Machine-learning estimates, not calculations

Crystal	Method	Remark	Result
P4/nmm ZrSiS(001) on Fd-3m Pd13Te3(100)	ML-estimated r2SCAN+rVV10	-	ideal work of separation (W<sub>sep</sub>) 1.47 J/m^2
trigonal Ti<sub>3</sub>O (10-10)/hexagonal K<sub>3</sub>Bi (0001) interface	ML-estimated r2SCAN+rVV10	this method failed a lab check: work of separation	ideal work of separation (W<sub>sep</sub>) 1.01 J/m^2
ζ-Fe2N-type V<sub>2</sub>C (010)/hexagonal Cr<sub>2</sub>AlC (0001) interface	ML-estimated r2SCAN+rVV10	-	ideal work of separation (W<sub>sep</sub>) 5.33 J/m^2
cubic CoSi<sub>2</sub> (110)/cubic LaS (100) interface	ML-estimated r2SCAN+rVV10	-	ideal work of separation (W<sub>sep</sub>) 1.92 J/m^2
P-31m Ta2N(0001) on Pnma BaCO3(100)	ML-estimated r2SCAN+rVV10	this method failed a lab check: work of separation	ideal work of separation (W<sub>sep</sub>) 1.45 J/m^2
Hf (0001)–GeO<sub>2</sub> (100) (rutile type) interface	ML-estimated r2SCAN+rVV10	this method failed a lab check: a work of adhesion's change between two substrates	separation work 5.82 J/m^2
I-43d Y2C3(100) on P63/mmc PtSn(10-10)	ML-estimated r2SCAN+rVV10	-	ideal work of separation (W<sub>sep</sub>) 1.82 J/m^2
monoclinic TaAs<sub>2</sub> (20-1)/cubic Ni<sub>3</sub>Ge (100) interface	ML-estimated r2SCAN+rVV10	-	ideal work of separation (W<sub>sep</sub>) 3.79 J/m^2
orthorhombic HfSi<sub>2</sub> (010)/cubic ZrMo<sub>2</sub> (110) interface	ML-estimated r2SCAN+rVV10	-	ideal work of separation (W<sub>sep</sub>) 4.81 J/m^2
Pm-3m AuZn(100) on P6/mmm BaAg5(10-10)	ML-estimated r2SCAN+rVV10	-	ideal work of separation (W<sub>sep</sub>) 2.14 J/m^2
cubic Rb<sub>2</sub>TeCl<sub>6</sub> (110)/rhombohedral Sr<sub>2</sub>NI (0001) interface	ML-estimated r2SCAN+rVV10	-	ideal work of separation (W<sub>sep</sub>) 0.38 J/m^2
trigonal Ti<sub>2</sub>O (10-10)/rhombohedral LiNbO<sub>3</sub> (11-20) interface	ML-estimated r2SCAN+rVV10	this method failed a lab check: work of separation	ideal work of separation (W<sub>sep</sub>) 3.79 J/m^2
cubic Ni<sub>3</sub>Ge (111)/B32 LiGa (111) interface	ML-estimated r2SCAN+rVV10	-	ideal work of separation (W<sub>sep</sub>) 1.92 J/m^2
cubic V<sub>3</sub>Sb (110)/rhombohedral KErTe<sub>2</sub> (10-14) interface	ML-estimated r2SCAN+rVV10	this method failed a lab check: work of separation	ideal work of separation (W<sub>sep</sub>) 1.82 J/m^2
Fm-3m YSb(100) on R-3m BaGeF6(11-20)	ML-estimated r2SCAN+rVV10	this method failed a lab check: work of separation	ideal work of separation (W<sub>sep</sub>) 0.41 J/m^2
CsCl-type TiTc (110)/L12 ThRh<sub>3</sub> (110) interface	ML-estimated r2SCAN+rVV10	-	ideal work of separation (W<sub>sep</sub>) 4.59 J/m^2
Pnma TiSi(110) on I-43d Bi4Si3O12(110)	ML-estimated r2SCAN+rVV10	this method failed a lab check: work of separation	ideal work of separation (W<sub>sep</sub>) 1.69 J/m^2
tetragonal TaMoN (001)/cubic BaTe (100) interface	ML-estimated r2SCAN+rVV10	this method failed a lab check: work of separation	ideal work of separation (W<sub>sep</sub>) 0.78 J/m^2
body-centered cubic Mo (100)/full-Heusler Co<sub>2</sub>FeAl (100) interface	ML-estimated r2SCAN+rVV10	-	ideal work of separation (W<sub>sep</sub>) 4.62 J/m^2
tetragonal Y<sub>2</sub>BiO<sub>2</sub> (001)/cubic CoAl<sub>2</sub>O<sub>4</sub> (110) interface	ML-estimated r2SCAN+rVV10	this method failed a lab check: work of separation	ideal work of separation (W<sub>sep</sub>) 2.31 J/m^2
hexagonal Tm (0001)/B2 LiTl (111) interface	ML-estimated r2SCAN+rVV10	-	ideal work of separation (W<sub>sep</sub>) 1.96 J/m^2
trigonal Ag<sub>2</sub>F (10-10)/hexagonal NiSb (10-11) interface	ML-estimated r2SCAN+rVV10	-	ideal work of separation (W<sub>sep</sub>) 1.64 J/m^2
ε-Ni<sub>3</sub>N (0001)/trigonal BeF<sub>2</sub> (10-11) interface	ML-estimated r2SCAN+rVV10	this method failed a lab check: work of separation	ideal work of separation (W<sub>sep</sub>) 0.71 J/m^2
I4/mcm Ir3Si(001) on Fm-3m SrO(100)	ML-estimated r2SCAN+rVV10	this method failed a lab check: work of separation	ideal work of separation (W<sub>sep</sub>) 1.25 J/m^2
Sc (0001)–ZrO<sub>2</sub> (110) (polar orthorhombic hafnia type) interface	ML-estimated r2SCAN+rVV10	this method failed a lab check: a work of adhesion's change between two substrates	separation work 2.38 J/m^2
Im-3m Li(100) on I4/mcm W2B(001)	ML-estimated r2SCAN+rVV10	-	ideal work of separation (W<sub>sep</sub>) 2.34 J/m^2
AlB2-type ThNi<sub>2</sub> (10-11)/cubic LaN (100) interface	ML-estimated r2SCAN+rVV10	this method failed a lab check: work of separation	ideal work of separation (W<sub>sep</sub>) 1.77 J/m^2
tetragonal TiGa<sub>3</sub> (112)/tetragonal Mo<sub>2</sub>B (101) interface	ML-estimated r2SCAN+rVV10	-	ideal work of separation (W<sub>sep</sub>) 3.8 J/m^2
cubic NbO (110)/cubic Fe<sub>3</sub>O<sub>4</sub> (110) interface	ML-estimated r2SCAN+rVV10	-	ideal work of separation (W<sub>sep</sub>) 4.17 J/m^2
ζ-Fe2N-type V<sub>2</sub>C (110)/tetragonal WSi<sub>2</sub> (001) interface	ML-estimated r2SCAN+rVV10	-	ideal work of separation (W<sub>sep</sub>) 4.81 J/m^2
P63/mcm Zr5Al3C(10-10) on F-43m ZnSe(100)	ML-estimated r2SCAN+rVV10	this method failed a lab check: work of separation	ideal work of separation (W<sub>sep</sub>) 1.91 J/m^2
P-6m2 GaSe(0001) on Pn-3m Ag2O(110)	ML-estimated r2SCAN+rVV10	-	ideal work of separation (W<sub>sep</sub>) 0.63 J/m^2